# Output of a DFT surrogate for known or invented materials (not simulated directly)

amorphous ZrO2 with a RuSr overlayer was studied in ML-r2SCAN (remark: a learned potential made the glass), where its unrelaxed interfacial separation energy per unit area equals 2.6 J/m2.

Within ML-r2SCAN, Tl4PbAs3 in #156 is found to have a formation enthalpy of 0.0 eV atom⁻¹.